These calculated values have been blurred a little, so none is exact

At the approximate r2SCAN level, Co hopping between interstitial positions in polar orthorhombic HfO2 (q=+3) (remark: At the highest saddle the closed shell isn't the lowest electronic state; If the spin changes on the way, to 4 unpaired electrons, the barrier in r2SCAN could be as low as 2.86 eV; If the spin changes on the way, to 4 unpaired electrons, the barrier in HSE06 could be as low as 2.84 eV; If the spin changes on the way, to 2 unpaired electrons, the barrier in r2SCAN in the smaller cell could be as low as 3.11 eV) shows an E_m along [0 0 1] of 3.22 eV.

At the approximate r2SCAN level, Fe hopping between interstitial positions in GaN (q=+1, unpaired electrons: 3) shows a migration barrier in the (0 0 1) plane of 0.58 eV.

According to approximate r2SCAN, Ni hopping between interstitial positions in anatase TiO2 (q=+2, unpaired electrons: 2) has a 3D migration barrier of 0.09 eV.

According to approximate r2SCAN, N migration by the interstitial mechanism in ZnS [F-43m] (zinc-blende, charge +1, unpaired electrons: 2) (remark: If the spin changes on the way, to 0 unpaired electrons, the barrier in r2SCAN could be as low as 1.32 eV; If the spin changes on the way, to 0 unpaired electrons, the barrier in HSE06 could be as low as 1.35 eV; In r2SCAN, in the smaller cell, this record's own spin lies at only 1.59 eV at the highest saddle of the path with 0 unpaired electrons) has a 3D migration barrier of 2.25 eV.